compound & symmetry & system & functional & remark & result \\
\hline
Zn16In15Ga15Ru2Rh16 & P4mm & - & ML-r2SCAN+rVV10 & - & shear elastic modulus 53 GPa \\
Gd2SbO2 & I4/mmm & (111) face & ML-r2SCAN meta-GGA & - & E_ads(O) from r2SCAN -0.73 eV \\
Ag2MgSiSe3S & P-1 & - & ML-r2SCAN+rVV10 & - & bulk modulus B0 49.1 GPa \\
Hf-Si-Zr-Al-O glass (cation ratio Hf:Si:Zr:Al = 49:20:17:14) & - & - & ML-r2SCAN+rVV10 & a learned potential made the glass & formation energy -3.49 eV/atom \\
Ti4O5(101) (I4/m)/Ca2Al2O5(010) (Ima2) interface & - & - & ML-r2SCAN+rVV10 with HSE06 band edges & this method failed a lab check & Schottky barrier Φn 1.25 eV \\
Ca4Mn3O10 & Cmce & (010) face, from the bulk band edges & ML-HSE06 hybrid DFT & - & IP 5.47 eV \\
La3InTe6O24 & Pmmm & In on Te's site & ML-DD-RSH-CAM & further charges may be stable & E(+1/0) - E_VBM 1.75 eV \\
Si0.625Ge0.3125Sn0.0625–Si0.0625Ge0.90625Sn0.03125 heterointerface grown on Si0.125Ge0.875(001) & - & - & ML-HSE06 + spin-orbit coupling & this method failed a lab check & ΔEc (Si0.0625Ge0.90625Sn0.03125 relative to Si0.625Ge0.3125Sn0.0625) 0.34 eV \\
monolayer α-In2Se3 (tetrahedral In down) on PtTe2 & - & - & ML-r2SCAN+rVV10 with HSE06 band edges & this method failed a lab check & Schottky barrier Φn 0.39 eV \\
Y3Mg4 & I4/mmm & (101) surface & ML-r2SCAN meta-GGA & - & surface formation energy 1.06 J/m2 \\
RbPrB12 & Fm-3m & - & ML-r2SCAN meta-GGA & without LO-TO splitting & highest Γ-point phonon frequency 1179 1/cm \\
MgZn2S3 & Cmc21 & - & ML-HSE06 hybrid DFT & - & electronic part of the relative permittivity (εel) 4.60 \\